Properties predicted by machine learning:

Crystal; Space group; Method; Result
CuAl2TeS3; P1, triclinic; ML-r2SCAN; plasma energy 1.79 eV
FeIrGa; P21/m; ML-r2SCAN; plasma energy 4.34 eV
Li2PrYTi2Sn2; P-1; ML-r2SCAN; plasma energy 1.30 eV
Nb2V3C; P63/mmc; ML-r2SCAN; r2SCAN plasma frequency 3.43 eV
Ho2Si7Rh3N5; Pnnm, orthorhombic; ML-r2SCAN; plasma energy 2.33 eV
Ti2MoAl4Ge2; C2, monoclinic; ML-r2SCAN; plasma energy 3.06 eV
Sc4RhTi2Ga; P-1, triclinic; ML-r2SCAN; plasma energy 1.61 eV
Ta2VTe4Se2; C2, monoclinic; ML-r2SCAN+rVV10; plasma energy 1.31 eV
MgPdIrAl; R-3m, rhombohedral; ML-r2SCAN; plasma energy 5.61 eV
YZnGa3; I4mm; ML-r2SCAN; plasma energy 4.39 eV
Ca2LaAl; P4mm, tetragonal; ML-r2SCAN; plasma energy 2.20 eV
Ti9In7Cu13Au6; P4/mmm, tetragonal; ML-r2SCAN; plasma energy 2.60 eV
ScCuW; Pnma; ML-r2SCAN; plasma energy 3.16 eV
V8In3Cu9Ni12Se40; P21/m, monoclinic; ML-r2SCAN; plasma energy 0.79 eV
FeRu2Ir9; P4/mmm, tetragonal; ML-r2SCAN; plasma energy 5.00 eV
Ba8Au2Ga; Cm, monoclinic; ML-r2SCAN; plasma energy 1.21 eV